Surrogate-model predictions

Crystal & System & Theory & E_b (positive if bound) for (Mg_In–Mn_In)^{-} formed from Mg_In^{-} + Mn_In^{0} [eV] \\
\hline
c-In2O3 & Mg–Mn defect pair (Mg_In–Mn_In) & ML-predicted HSE & 0.03 \\